Estimates, from a fitted model

ML-estimated compression modulus [gigapascals]:
Zr2N3 222
SrAs 45.8
GaH3 8.8
Cs2PdSe2 27.7
Sr3Fe2(SiO4)3 136
LaMn0.23Ga0.77O3 169
Ba2H8IrO8 37.8
SmInSb2 62
K3Mg2Mn6Cd3F25 72
Zr0.66Cd0.34O2 171
Eu3Sc2Co6As2P6 81
ZnCr6S10 91
Ba(OsBi3)4 (Im-3) 75
CaZrI6 11.5
Mn0.5Zn0.5CO3 118
palladium dinitride 127